Formula  Space group  Functional  me* [m0]
GaV4Te4Se4  F-43m, cubic  ML-r²SCAN  3